Rough figures, taken from calculations and perturbed at random.

Q: What is the approximate HSE binding energy (positive if they attract) (between neutral defects) for oxygen on a lattice site adjacent to a monovacancy in diamond (C)? A: about 5.08 eV.
Based on approximate r²SCAN, the top of the highest hop in which the guest moves for S migration by the vacancy mechanism in Si (Fd-3m, diamond-cubic, on Si's site, paired with a vacancy of Si, charge 0) (remark: By r2SCAN's final energies the form with 2 unpaired electrons is 0.03 eV lower, but its own barrier failed a test; By HSE06's final energies the form with 2 unpaired electrons is 0.12 eV lower, but its own barrier failed a test) is estimated at about 1.16 eV.
Entry for the a-Y2O3/GaAs insulator-semiconductor interface (remark: a learned potential made the glass; this method failed its lab check): approximate r2SCAN with hybrid band edges electron barrier = about 1.77 eV.
In approximate r2SCAN+rVV10 with HSE06 band edges, the hole barrier from the lower sheet into the upper associated with the MoSTe/WSi2N4 vdW heterojunction (remark: this method failed a lab check: barrier for holes) is about -0.76 eV.
For Ga- or In-site Al at the In0.25Ga0.75As-on-GaAs(001) interface (1.56×10¹⁴ per cm²), the shift of the band offsets (In0.25Ga0.75As less GaAs) expected from approximate r²SCAN is -0.02 eV.
In the case of beryllium incorporated on the gallium sublattice adjacent to sulfur incorporated on the oxygen sublattice in monoclinic Ga2O3, the binding energy (positive if they attract) (Be_Ga(-1) + S_O(0) → Be_Ga–S_O(-1)) from approximate r²SCAN is about 0.57 eV.
The value we adopt for the approximate r2SCAN+rVV10 work of separation of Pmn21 Cu2MgSiS4(010) on I4/mcm BaTe2(100) is about 0.64 J/m².
Note that the approximate dielectric-dependent hybrid+SOC hole barrier from the first layer into the second for the interface of NaTaO3 with KxNa1−xNbO3 (x = 0.5) on NaTaO3(001) is about -0.30 eV.
Approximate r²SCAN predicts the migration barrier (within the (0 0 1) plane) for migration of the palladium interstitial in rhombohedral YOF (charge state +2) (remark: In r2SCAN the search met a form with two or more host atoms on other elements' sites, 2.6 eV under the path's top; The r2SCAN search in 96 sites also met a path whose top is at only about 2.2 eV) to be about 2.76 eV.
For the Si (110)/C49-TiSi2 interface, with Ge segregation (remark: this method failed its lab check), the electron barrier at the approximate r2SCAN with HSE06 band edges level of theory is 0.46 eV.
For the unrelaxed work of separation for the Bi (0001)–monolayer SnS interface, the approximate r2SCAN+rVV10 value is 0.2 J/m².
